These notes report only estimates from a machine-learned model of what the named methods would give, not calculations or measurements. Some random noise has been added.

Here the vacancy-dopant cluster binding energy (amount by which the neutral cluster lies below all its isolated neutral parts) for a cluster of two Sb and one As substituted next to a vacancy in silicon is given by ML-HSE06 as 5.1 eV.
The work of separation after relaxation obtained with ML-r2SCAN for the Pt(111)/La-ended X1 oxyorthosilicate-type La2SiO5(010) boundary decorated with 9.7 atoms/nm² of F (remark: not checked against measurements) is 0.3 J/m2.
ML-HSE06 puts the pair binding energy for an interstitial S atom adjacent to vanadium at an interstitial site in polar orthorhombic HfO2 (remark: all defects neutral) at 3.9 eV.
In ML-HSE06, the complex binding energy (sum of the two neutral formation energies minus that of the neutral pair) associated with W substituting for In as a nearest neighbour of a single Ru interstitial in bixbyite In2O3 is -0.05 eV.
For the relaxed film-substrate work of separation for an overlayer of Co(0001) on Sr-ended SrHfO3(101) (orthorhombic perovskite structure) with 0.14 ML of F at the buried interface (remark: this method failed a lab check: a work of adhesion's change between two substrates), the ML-r2SCAN+rVV10 value is 1.40 J/m².
Turning to Co(0001) on rock salt-type TaN(110) with 3.7 atoms of O per square nanometre where the two meet (remark: not checked against measurements), the ML-r2SCAN work of separation amounts to about 2.4 J/m2.
Checked the ML-HSE06 interstitial detachment energy (cost of moving the added interstitial far from the cluster, all species neutral) for the dopant-decorated vacancy N2V in Si (Fd-3m) after capturing an extra Ag atom between lattice sites and got 3.69 eV.
Our ML-HSE06 estimate of the neutral-state binding energy for an extra H atom between lattice sites and one B atom in place of a host Si atom in adjacent positions in the SiGe, ordered as zinc blende (the real alloy is random) lattice is 1.7 eV.
Here the separation energy per unit area (after relaxation, impurity kept on the side that minimizes the energy) for the Cu(111)/TiSi-ended Mn5Si3-type Ti5Si3(0001) boundary decorated with 2/3 ML of H (remark: not checked against measurements) is given by ML-r2SCAN as about 1.63 J/m².
Q: What is the ML-r2SCAN dopant segregation energy (best interface site relative to the semiconductor interior, negative if the interface is preferred) for interstitial S located at the Ge(001)/Ti5Si3 boundary (remark: an idealized interface)? A: -2.0 eV.
For a single Zn interstitial at the Si(001) face beneath a layer of amorphous TaYO4 (remark: an idealized interface; a learned potential made the glass), the ML-r2SCAN segregation energy (energy change on moving the dopant from inside the semiconductor to its most stable interface site) is about -1.1 eV.
ML-HSE06 | the nearest-neighbour configuration of the Cl_i defect and interstitial H in Y2O3 | binding energy (energy released when two neutral defects form a neutral pair) | 4.4 eV
The ML-HSE06 value of the complex binding energy (sum of the two neutral formation energies minus that of the neutral pair) for one Au atom in an interstitial position and Mo occupying one Al site on neighbouring sites in AlAs is about 0.9 eV.
For reference, the ML-r2SCAN segregation energy per dopant atom for a single Fe interstitial at the plane of contact between TiAl2 and Si(001) (remark: an idealized interface) is -2.33 eV.
Question: For an extra W atom between lattice sites at the interface of ZrIr2 on SiGe(001) (remark: an idealized interface), what is the energy of segregation (dopant at the optimal interface site minus dopant in the semiconductor) in ML-r2SCAN? Answer: -1.53 eV.
Our ML-HSE06 estimate of the binding energy for the centre in SiGe, ordered as zinc blende (the real alloy is random) resulting from the capture of one Na atom in an interstitial position by a vacant Si site (remark: all defects neutral) is about 1.7 eV.
With the ML-HSE06 functional, the defect-defect binding energy for substitutional H on the Si site as a nearest neighbour of Ag at a site normally held by Si in SiGe, ordered as zinc blende (the real alloy is random) (remark: all defects neutral) works out to 1.08 eV.
ML-HSE06 puts the defect-pair binding energy for an extra Pd atom between lattice sites and one B atom in an interstitial position on neighbouring sites in SiGe, ordered as zinc blende (the real alloy is random) (remark: all defects neutral) at 1.2 eV.
